Surrogate-model predictions

{"compound": "rhombohedral Al2O3 (0001) covered by tetragonal Cu2CdGeSe4 (001)", "method": "ML-estimated r2SCAN+rVV10", "interface separation energy [J m-2]": 0.7}
{"compound": "YVO4 (110)–Pb (001) interface", "method": "ML-estimated r2SCAN+rVV10", "remark": "this method failed a lab check: a work of adhesion's change between two substrates", "work of interfacial separation per unit area [J m-2]": 0.4}
{"compound": "monoclinic LaTaO4 (100) covered by cubic Ge (110)", "method": "ML-estimated r2SCAN+rVV10", "interface separation energy [J m-2]": 0.8}
{"compound": "tetragonal Sr3Ti2O7 (001) covered by MoSi2-type TaNi2 (001)", "method": "ML-estimated r2SCAN+rVV10", "remark": "this method failed a lab check: work of separation", "interface separation energy [J m-2]": 1.3}
{"compound": "orthorhombic CaSO4 (001) covered by bcc W (100)", "method": "ML-estimated r2SCAN+rVV10", "remark": "this method failed a lab check: work of separation", "interface separation energy [J m-2]": 0.8}
{"compound": "trigonal Ni2In3 (01-11) covered by tetragonal TaP (001)", "method": "ML-estimated r2SCAN+rVV10", "interface separation energy [J m-2]": 3.4}
{"compound": "orthorhombic YGe3 (001) covered by tetragonal NbAs (103)", "method": "ML-estimated r2SCAN+rVV10", "interface separation energy [J m-2]": 1.7}
{"compound": "cubic YB12 (111) covered by hexagonal Tc (10-11)", "method": "ML-estimated r2SCAN+rVV10", "interface separation energy [J m-2]": 6.1}